Surrogate-model predictions

zinc-blende GaP (F-43m), B on Ga's site next to W on Ga's site by surrogate HSE06 → pair binding energy (positive = bound) for (B_Ga–W_Ga) (q = -1) formed from B_Ga (q = 0) + W_Ga (q = -1) 0.07 eV
diamond cubic Si (Fd-3m), Ag on Si's site next to interstitial Na by ML-HSE06 → pair binding energy (positive = bound) for (Ag_Si–Na_i) (q = -2) formed from Ag_Si (q = -2) + Na_i (q = +1) + e⁻ 1.14 eV
ferroelectric orthorhombic HfO2, La–Be defect pair (La_Hf–Be_i) by ML-estimated HSE06 → pair binding energy (positive = bound) for Fermi level at the conduction band minimum 0.32 eV
alpha-quartz SiO2 (P3221), C on Si's site next to interstitial vanadium (V, which isn't a vacancy) by ML-HSE06 → pair binding energy (positive = bound) for Fermi level at the valence band maximum 0.46 eV